| crystal | space group | system | functional | remark | result |
|---|---|---|---|---|---|
| K<sub>2</sub>MgH<sub>4</sub> | I4/mmm | Zn incorporated on the K sublattice | ML-r²SCAN with HSE06 band edges | further charges may be stable | (0/+1) level relative to the valence band maximum 2.97 eV |
| Mg2CdSe3 | Cc | Se vacancy | ML-DD-RSH-CAM | further charges may be stable | acceptor ionization energy (-1/0) 3.63 eV |
| R-3c IrF3(10-14) on P42/mnm SnO2(100) | - | - | ML-r²SCAN+rVV10 with HSE06 band edges | - | VBO (IrF3 relative to SnO2) 2.02 eV |
| Ag2CdSiSe2S2 | C2 | C on S's site | ML-HSE06 | further charges may be stable | acceptor ionization energy (-1/0) 0.78 eV |